Values estimated by a neural network for possibly hypothetical materials (not calculations)

Within ML-HSE06 with spin–orbit coupling, In0.4375Al0.5625As0.75Sb0.25/GaP0.125Sb0.875 on GaSb(001) (remark: this method failed a lab check) is found to have a band offset CBM(GaP0.125Sb0.875) − CBM(In0.4375Al0.5625As0.75Sb0.25) of 0.05 eV.
An interstitial H atom in Si (Fd-3m, No. 227) was studied in ML-HSE (remark: further charges may be stable), where its (+/0) defect level above the top of the valence band equals 0.78 eV.